Estimates for ideal, clean interfaces

Zr(0001)/Ru$_{7}$B$_{3}$(0001) interface
functional: estimated r²SCAN+rVV10
interface separation energy: 5.35 J/m2

Fe(110)–Al-terminated Ta$_{2}$AlC(0001) interface
functional: estimated r²SCAN+rVV10
remark: this method has passed no lab check, and failed one on pairs that react
work of interfacial separation per unit area: 3.74 J/m2

Sb$_{2}$Se$_{3}$(100)/InSb(110) interface
functional: estimated r²SCAN+rVV10
interface separation energy: 0.24 J/m2

Bi$_{2}$TeO$_{6}$(010)/CaHCl(001) interface
functional: estimated r²SCAN+rVV10
interface separation energy: 0.63 J/m2

P63/mmc PdTe(10-10) on P-62m TaN(10-10)
functional: estimated r²SCAN+rVV10
interface separation energy: 2.01 J/m2

HoTl(110)/LaPt$_{2}$(110) interface
functional: estimated r²SCAN+rVV10
interface separation energy: 2.87 J/m2

Pnma TiSi(210) on I41/amd CaCrO4(110)
functional: estimated r²SCAN+rVV10
remark: this method failed a lab check: work of separation
interface separation energy: 1.13 J/m2

Pm-3m RuAl(110) on P4mm PbTiO3(100)
functional: estimated r²SCAN+rVV10
remark: this method failed a lab check: work of separation
interface separation energy: 1.94 J/m2

Ru(0001) on CaZrO3(001) (orthorhombic perovskite structure)
functional: estimated r²SCAN+rVV10
remark: this method failed a lab check: a work of adhesion's change between two substrates
work of interfacial separation per unit area: 1.72 J/m2

Sb(0001)–K-terminated KMgF$_{3}$(001) interface
functional: estimated r²SCAN+rVV10
remark: this method failed a lab check: a work of adhesion's change between two substrates
work of interfacial separation per unit area: 0.19 J/m2

Pm-3m CoAl(110) on Fd-3m YPt2(110)
functional: estimated r²SCAN+rVV10
interface separation energy: 3.43 J/m2

TaB(010)/AgInSe$_{2}$(101) interface
functional: estimated r²SCAN+rVV10
remark: this method failed a lab check: work of separation
interface separation energy: 2.78 J/m2

CuAu(001)/TiW(100) [bcc (100)] interface
functional: estimated r²SCAN+rVV10
interface separation energy: 4.18 J/m2

HoRh(110)/CoSi$_{2}$(110) interface
functional: estimated r²SCAN+rVV10
interface separation energy: 3.37 J/m2

BaSrTi$_{2}$O$_{6}$(100) [perovskite (110)]/BiAlO$_{3}$(11-20) interface
functional: estimated r²SCAN+rVV10
interface separation energy: 3.03 J/m2

MgB$_{2}$(0001)/LiZn(111) interface
functional: estimated r²SCAN+rVV10
interface separation energy: 3 J/m2

Ta$_{2}$Ni(110)/TaB(001) interface
functional: estimated r²SCAN+rVV10
interface separation energy: 5.8 J/m2

Pt(001)–Pd$_{2}$Si(10−11) interface
functional: estimated r²SCAN+rVV10
remark: this method has passed no lab check, and failed one on pairs that react
work of interfacial separation per unit area: 3.73 J/m2

Cu$_{3}$Ge(100)/ZnO(10-10) interface
functional: estimated r²SCAN+rVV10
remark: this method failed a lab check: work of separation
interface separation energy: 1.29 J/m2

P63/mmc NiSb(0001) on Pmmn CuTe(001)
functional: estimated r²SCAN+rVV10
interface separation energy: 1.49 J/m2

Pd(001)–Ta-terminated Ta$_{2}$N(10−11) interface
functional: estimated r²SCAN+rVV10
remark: this method has passed no lab check, and failed one on pairs that react
work of interfacial separation per unit area: 5.33 J/m2

KErS$_{2}$(0001)/hexagonal ZnS(0001)A interface
functional: estimated r²SCAN+rVV10
interface separation energy: 0.38 J/m2

Pd(110)/CaCl$_{2}$(100) interface
functional: estimated r²SCAN+rVV10
remark: this method failed a lab check: work of separation
interface separation energy: 0.68 J/m2

VRh$_{3}$(110)/ZrB$_{2}$(10-11) interface
functional: estimated r²SCAN+rVV10
interface separation energy: 4.53 J/m2